However they are worded, all statements below give machine-learned estimates of the named method's results, not calculations or measurements. Some random noise has been added.

Going by surrogate HSE06, the total cluster binding energy for a monovacancy with two Al and one Zn substituted in its first shell in germanium (remark: all defects neutral) should be 2.2 eV.
The surrogate HSE06 prediction for the overall binding energy of a vacancy with two Sn and one Zn on neighbouring lattice sites in germanium (remark: all defects neutral) is about 1.7 eV.
Checked the surrogate HSE06 complex binding energy (sum of the two neutral formation energies minus that of the neutral pair) for the 1NN complex of the Sc-on-Si substitution with a single W atom replacing Ge in SiGe (F-43m) and got 1.66 eV.
In surrogate HSE06, the pair binding energy (energy of the isolated neutral defects minus that of the neutral pair) associated with the Zn-on-Ge substitution with one Ta atom in place of a host Ge atom as its nearest neighbour in Ge (Fd-3m) is 0.9 eV.
For the pairing energy (isolated neutral defects minus neutral pair, positive if bound) of a complex of Ta substituting for Si and an extra O atom between lattice sites at nearest-neighbour separation in SiGe, ordered as zinc blende (the real alloy is random), surrogate HSE06 yields 1.81 eV.
With surrogate HSE06, the binding energy (cost of moving the two defects far apart, all species neutral) for the O interstitial immediately neighbouring Fe at a site normally held by Si in SiGe is about 0.7 eV.
In surrogate HSE06, the binding energy (cost of moving the two defects far apart, all species neutral) associated with one Nb atom in place of a host Ge atom immediately neighbouring substitutional Cd on the Ge site in SiGe, ordered as zinc blende (the real alloy is random) is 1.48 eV.
